MoCr$_{14}$Am$_{6}$P$_{7}$O$_{19}$ (C2/m, monoclinic) by ML-r2SCAN meta-GGA → reflectance at the dip minimum 27.5 %
TiMg2 (I41/amd) by ML-r2SCAN meta-GGA → reflectance at the dip minimum 55.3 %